According to ML-r2SCAN+rVV10, Cs3Cd2SnCl9 [P-3m1] has an electron effective mass along c of 0.38 m_e.

At the ML-r2SCAN+U level, triclinic CaCo3P4O12 [P1, triclinic] shows an energy separation to the next conduction band of the same spin of 0.06 eV.

According to ML-r2SCAN meta-GGA, CaHf45Al7N11 [P-1] has a λ × ρ_0 of 31.8 ×10⁻¹⁶ Ω m².

According to ML-r2SCAN with HSE06 band edges, Co on Al's site in GaAl2P3 [Cc] (in the growth that favours it most) (remark: further charges may be stable) has a formation energy (charge +1, Fermi level at VBM) of 1.76 eV.